## Ag<sub>2</sub>Ga<sub>2</sub>Se<sub>3</sub>Te (space group C2), Br substitutional on Se (Br<sub>Se</sub>), under the most favorable growth conditions for the defect
ML-r2SCAN+rVV10 with HSE06 band edges results
remark: further charges may be stable
E<sub>form</sub> at the VBM (q = -1): 2.93 eV

## PtW2O8 (space group P213), interstitial O, in the growth that favours it most
ML-r2SCAN with HSE06 band edges results
remark: further charges may be stable
E<sub>form</sub> at the VBM (q = -1): 4.56 eV

## HgIn<sub>4</sub>P<sub>4</sub>S (space group R3m), Mg substitutional on In (Mg<sub>In</sub>), under the most favorable growth conditions for the defect
ML-r2SCAN+rVV10 with HSE06 band edges results
remark: further charges may be stable
E<sub>form</sub> at the VBM (q = -1): 2.08 eV

## Mg3ZnS4 (space group P-43m), interstitial S, in the growth that favours it most
ML-r2SCAN+rVV10 with HSE06 band edges results
remark: further charges may be stable
E<sub>form</sub> at the VBM (q = -1): 4.88 eV